Machine-learning estimates, not calculations

Crystal & Symmetry & Case & Functional & Remark & Result \\
\hline
polar orthorhombic HfO2 & - & substitutional Ta on the Hf site and a single Na interstitial side by side & surrogate HSE06 & shallow levels aren't counted & location of ε(-2/-3) above the valence band edge 5.24 eV \\
bixbyite In2O3 & Ia-3 & substitutional Ca on the In site directly beside one F atom in an interstitial position & ML-predicted HSE06 & shallow levels aren't counted & ε(0/-1) referenced to the valence band edge 0.9 eV \\
bulk 2H-WS2 & - & Nb-on-W substitution directly beside one Ta atom in place of a host W atom & ML-estimated HSE06 & shallow levels aren't counted & thermodynamic -1/-2 level above the valence band 0.38 eV \\
β-SiC & - & complex of substitutional chlorine on the carbon sublattice and sulfur at a carbon site & ML-predicted HSE06 & shallow levels aren't counted & +2/+1 charge-state transition energy above the VBM 1.95 eV \\
Hf0.5Zr0.5O2 in hafnia's polar orthorhombic form, with Hf and Zr in alternate (001) planes & - & P on the O sublattice and an interstitial Cu atom side by side & surrogate HSE06 & shallow levels aren't counted & (+7/+6) level measured from the valence band maximum 1.22 eV \\
InGaZnO4 & P2/m & single Na interstitial immediately neighbouring an empty Zn lattice site, an ordered alloy & ML-HSE06 & shallow levels aren't counted & +2/+1 level, VBM-referenced 0.6 eV \\
silicon & - & Ag_Si-Li_i pair & estimated HSE06 & shallow levels aren't counted & transition level above valence band (0/-1) 0.77 eV \\
zinc-blende GaP & - & interstitial Cl next to interstitial Li & ML-estimated HSE06 & shallow levels aren't counted & thermodynamic +2/0 level above the valence band 0.75 eV \\
anatase TiO2 & - & complex of Nb replacing a Ti atom and a S atom occupying an O site & estimated HSE06 & shallow levels aren't counted & ε(+5/+3) referenced to the valence band edge 1.94 eV \\
quartz (SiO2) & P3221 & 1NN complex of interstitial K with a single Li atom replacing Si & ML-predicted HSE06 & shallow levels aren't counted & -1/-2 level, VBM-referenced 3.94 eV \\
germanium & - & In substituting for Ge directly beside substitutional Hf on the Ge site & estimated HSE06 & shallow levels aren't counted & transition level above valence band (0/-1) 0.16 eV \\
wurtzite GaN & - & Be_Ga-Ga_i complex & ML-HSE06 & shallow levels aren't counted & ε(+2/0) referenced to the valence band edge 2.94 eV \\
fluorite CeO2 & - & Fe_i interstitial beside Ge in place of one Ce atom & ML-HSE06 & shallow levels aren't counted & ε(+1/0) above the valence band maximum 2.77 eV \\
rock-salt MgO & - & Hf on Mg's site next to a vacancy of O & ML-predicted HSE06 & shallow levels aren't counted & position of the +1/0 level above the VBM 5.51 eV \\
zinc-blende ZnS & F-43m & substitutional Sc on the Zn site in the first coordination shell of Sr substituting for Zn & ML-predicted HSE06 & shallow levels aren't counted & transition level above valence band (+1/0) 3.16 eV \\
α-quartz GeO2 & P3121 & Si-on-Ge substitution as a nearest neighbour of one Al atom in place of a host Ge atom & ML-HSE06 & shallow levels aren't counted & transition level above valence band (0/-1) 1.65 eV \\
C & Fd-3m & Sn_C-Li_i pair & ML-HSE06 & shallow levels aren't counted & location of ε(0/-1) above the valence band edge 4.04 eV \\
c-BAs & - & one C atom in an interstitial position adjacent to the In_B substitutional defect & ML-HSE06 & shallow levels aren't counted & +2/0 level, VBM-referenced 0.2 eV \\
β-Ga2O3 & - & 1NN complex of an extra Na atom between lattice sites with the Ca_Ga substitutional defect & estimated HSE06 & shallow levels aren't counted & transition level above valence band (+1/0) 0.5 eV \\
α-Al2O3 & R-3c & nearest-neighbor pair of a C_i interstitial and Sn substituting for Al & ML-HSE06 & shallow levels aren't counted & energy of the +5/+3 transition above the valence band top 1.35 eV \\
zincite (ZnO) & - & complex of a vanadium interstitial defect and a H interstitial defect & ML-estimated HSE06 & shallow levels aren't counted & E(+3/+2) - E$_{VBM}$ 1.35 eV \\
2H-AlN & - & Br on N's site next to Ge on Al's site & ML-estimated HSE06 & shallow levels aren't counted & +3/+1 ionization level above the VBM 2.95 eV \\
bulk 2H-MoS2 & - & Sn on Mo's site next to interstitial Fe & surrogate HSE06 & shallow levels aren't counted & ε(+1/0) − E_V 0.03 eV \\
zinc-blende InP & - & nearest-neighbor pair of a Si atom occupying a P site and Cd replacing an In atom & ML-estimated HSE06 & shallow levels aren't counted & transition level for 0/-1 relative to the VBM 0.18 eV \\
zinc-blende ZnSe & - & complex of a single Se vacancy and one Mn atom in place of a host Zn atom at nearest-neighbour separation & estimated HSE06 & shallow levels aren't counted & transition level for 0/-1 relative to the VBM 1.81 eV \\
zircon, ZrSiO4 & - & Ba_Zr-Fe_Zr complex & ML-estimated HSE06 & shallow levels aren't counted & +1/0 ionization level above the VBM 0.58 eV \\
cubic BN & - & single C atom replacing B next to a single Sn atom replacing B & ML-HSE06 & shallow levels aren't counted & transition level for 0/-2 relative to the VBM 5.53 eV \\
monoclinic ZrO2 & P21/c & one In atom in place of a host Zr atom and the Sc_Zr substitutional defect on neighbouring sites & ML-estimated HSE06 & shallow levels aren't counted & (0/-2) level measured from the valence band maximum 1.17 eV \\
Si2N2O & Cmc21 & substitutional S on the O site and the S_N substitutional defect on neighbouring sites & surrogate HSE06 & shallow levels aren't counted & energy of the +2/+1 transition above the valence band top 0.3 eV \\
romarchite (SnO) & - & In at a Sn site next to substitutional Mo on the Sn sublattice & ML-estimated HSE06 & shallow levels aren't counted & +1/0 level, VBM-referenced 0.6 eV \\
C-type Y2O3 & - & B substituting for Y adjacent to the Ti_Y substitutional defect & ML-estimated HSE06 & shallow levels aren't counted & position of the 0/-1 level above the VBM 4.73 eV \\
In0.5Ga0.5As, with In and Ga in alternate (001) planes (the real alloy is mostly random) & - & Ag_In-Mg_Ga complex & surrogate HSE06 & shallow levels aren't counted & transition level above valence band (-1/-2) 0.36 eV \\